{"formula": "NaCa₂CuS₃", "sg": "R3m, rhombohedral", "case": "V_S, growth conditions giving the lowest defect formation energy", "xc": "ML-r²SCAN with HSE06 band edges", "remark": "further charges may be stable", "formation energy with Fermi level in mid gap [eV]": 2.8}